ML-r²SCAN+rVV10 gives an Al(111) coating on B$_{2}$O$_{3}$(01−11) (remark: this method failed a lab check) an ideal work of separation (W$_{sep}$) of 0.21 J m⁻².